ML-DFT (r2SCAN) predicts that zinc sulfide (001) contacted by scandium dihydride has an energy per unit interface area of -0.7 J m-2.